Values estimated by a neural network for materials that may not exist:

Calculations on melt-quenched amorphous Hf0.93B0.07O1.965 with ML-r2SCAN with HSE06's shift (remark: a learned potential made the glass; this method failed a lab check) yield a predicted Tauc gap of 5.49 eV.
With ML-r2SCAN+rVV10, we obtain for a (0001)-oriented surface of BiSiSe3 in P-31m, no. 162 an ionization energy of 5.81 eV.
With an ML model of a dielectric-dependent hybrid with spin–orbit coupling, we obtain for the Ba0.5Sr0.5Hf0.25Ti0.75O3–LaLuO3 heterointerface grown on Ba0.5Sr0.5ZrO3(001) (remark: this method failed a lab check) an electron barrier from the first layer into the second of 3.33 eV.
Calculations on melt-quenched amorphous Ge10Sb14Se76 with ML-r2SCAN+D3 (remark: a learned potential made the glass) yield a formation energy of -0.08 eV/atom.
With ML-HSE, we obtain for Na2Ba2O3 in R-3m, no. 166 an electronic permittivity of 3.37.
With ML-r2SCAN with HSE06 band edges, we obtain for the Lu/F-terminated diamond(001) metal-semiconductor junction (remark: this method failed a lab check) an electron barrier of 0.48 eV.
Calculations on Y2PbWO8 in I-4, no. 82 with ML-r²SCAN yield a static dielectric constant of 23.9.
With ML-r²SCAN, we obtain for indium antimonate in Cmmm, no. 65 a static dielectric constant of 11.1.
With ML-r2SCAN+U+rVV10, we obtain for SbO(OH) in P1, no. 1 (at 300 K) an isotopically pure lattice thermal conductivity of 2.58 W/(m K).
With ML-r2SCAN+rVV10 with HSE06 band edges, we obtain for SiSe2(110) (Ibam) on YCuS2(001) (Pnma) a valence offset (film less substrate) of -0.51 eV.
Calculations on the (301) surface of Ba2SeF2 in I4/mmm (from the bulk band edges) with ML-r2SCAN+rVV10 yield an ionization energy of 4.04 eV.
With ML-r2SCAN+rVV10, we obtain for Y4AuTe2Se in P2/m, no. 10 a plasma frequency of 2.71 eV.
With ML-r2SCAN+rVV10 with HSE06 band edges, we obtain for Ibam SiSe2(110) on P-3m1 MgAl2C2(10-11) a valence offset (film less substrate) of -2.33 eV.
With ML-r2SCAN with hybrid band edges, we obtain for the 4H-SiC–a-P0.5Sc0.5O1.22N0.52 interface (remark: a learned potential made the glass; this method failed a lab check) an electron barrier of 1.88 eV.
With ML-DD-RSH-CAM, we obtain for Li on Mg's site in BaMg(CO3)2 in R-3c (remark: further charges may be stable) a transition level above valence band (0/-1) of 2.22 eV.
With ML-r2SCAN+U, we obtain for Sr4Ca5Ce3Cd2O17 in Cmmm, no. 65 a predicted band gap of 2.49 eV.
With ML-r2SCAN+rVV10 with HSE06 band edges, we obtain for CeO2(110) (Fm-3m) on Sr3P2O8(01-12) (R-3m) a valence offset (film less substrate) of 0.60 eV.
With ML-r2SCAN+rVV10 with HSE06 band edges, we obtain for the Cr(100)/WS2 monolayer junction (remark: this method failed a lab check) an electron barrier of 0.81 eV.
With ML-r²SCAN, we obtain for NbAlZnAgPt in P-4m2 a predicted band gap of 0.00 eV.
With ML-r2SCAN+rVV10 with HSE06 band edges, we obtain for IrAs3(110) (Im-3) on GaAs(100) (F-43m), coincidence cell 2 a valence offset (film less substrate) of 0.79 eV.
Calculations on Cu2HgI4 in I-42m with ML-HSE yield an electronic permittivity of 5.48.
Calculations on Nb3C2HS in P-3m1, no. 164 with ML-r²SCAN yield a shear modulus of 67 GPa.
With ML-GGA-PBEsol, we obtain for Sr3Ca7NiPt4 in P-6m2, no. 187 a formation energy of -0.51 eV/atom.
Calculations on the (10-10) surface of Y3CuGeSe7 in P63 with ML-r²SCAN yield an ionization energy of 5.62 eV.
Calculations on a neutral arsenic monovacancy in CuAs2O6 in C2/c, no. 15 (As-rich) with ML-r²SCAN yield a formation energy of 7.11 eV.
With ML-r²SCAN, we obtain for Ba7In4 in P-6m2, no. 187 a plasma frequency of 1.25 eV.
Calculations on Lu7YTe12 in I212121, no. 24 with ML-HSE yield a predicted band gap of 1.40 eV.
Calculations on V9ON8 in P-6m2, no. 187 with ML-r²SCAN yield a bulk modulus of 350 GPa.
Calculations on LaCo3F12 in P-31m, no. 162 with ML-r²SCAN yield an electronic permittivity of 2.89.
Calculations on ordered K0.5Rb0.5MnCl3 in P-4n2, no. 118 with ML-r2SCAN+U+rVV10 and HSE06 yield a static dielectric constant of 7.4.
Calculations on Pnma Cr3C(011) on Fd-3m Ge(100) with ML-r2SCAN+rVV10 (remark: this method failed a lab check) yield a work of separation of 3.50 J/m².
Calculations on Be5TiN4 in P63/mmc with ML-r²SCAN yield a hole mass of 1.05 m_e.